Machine-learning estimates, not calculations

Q: What does ML-estimated r²SCAN+rVV10 give for Zn(0001) deposited on SrTl(111)?
A: The work per unit area to separate the interface into two free surfaces is 1.23 J/m2.

Q: What does ML-estimated r²SCAN+rVV10 give for Cu₃Ge(001) deposited on RbAlF₄(100) (remark: this method failed a lab check: work of separation)?
A: The work per unit area to separate the interface into two free surfaces is 0.37 J/m2.